Estimates, from a fitted model

# ML-estimated band gap [eV]; ML-estimated volume per atom V₀ [Å³ per atom]; ML-estimated Knoop hardness [gigapascals]; ML-estimated characteristic Debye temperature [kelvin]
Cs2SnI3.92Br2.08 | 1.5, 41.7, 0.64, 103
Cu1.92Li0.08SnS3 | 1.1, 20.2, 2.69, 284
LiPr(PSe3)2 | 2.0, 24.3, 2.03, 199
Os0.92Ru0.08O2 | 0.67, 10.71, 18.0, 460
Gd0.92Nd0.08O1.4H0.2 | 4.9, 14.06, 7.5, 367
MnAl1.3Cr0.7Te4 | 0.69, 28.2, 2.02, 191
In1.5Al0.5TeSe2 | 1.8, 31.2, 1.91, 174
CsCu | 2.4, 41.7, 0.62, 96.6
ClSTi | 1.4, 20.8, 2.58, 263
Hg2GeSe3.84S0.16 | 1.3, 26.1, 1.28, 163
Cd12Ge17O58Yb8 | 3.7, 12.81, 8.2, 388
NdTe2Tl | 1.0, 35.2, 1.32, 153
CaLiO4V | 3.6, 12.78, 4.81, 484
NbSmSe4 (P-6m2) | 0.9, 24.1, 2.49, 228
CdRbSe3Sm | 2.4, 30.3, 1.38, 174
Sr3MgTa2O9 | 4.5, 12.82, 11.5, 453
Nb2Tl3CuS12 (P21/c) | 1.2, 23.6, 1.63, 195
BiO12Pr4Sc3 | 3.7, 13.73, 7.8, 431
EuNaO2 | 3.5, 14.39, 5.1, 372
Bi0.9La0.1SBr | 1.8, 27.2, 0.85, 155
Mg3Bi1.53Sb0.47 | 0.13, 27.3, 0.62, 184
InAs0.89Sb0.11 | 0.29, 28.6, 3.51, 239
Cl12Cs2HfMg3 | 6.1, 27.8, 1.07, 195
Y2SI2O11 | 4.6, 14.49, 3.58, 299